A fitted model's guesses for materials that may not exist (not simulated directly)

Q: What does ML-r²SCAN shifted to the HSE06 gap give for Cu₂GeS₄Sr₂ (I4̄2m, no. 121)?
A: The RI (long-wavelength limit) is 2.63.

Q: What does ML-r²SCAN+rVV10 shifted to the HSE06 gap give for CsLi₆NaO₂₀Si₈ (C2/m, no. 12)?
A: The Vd is 75.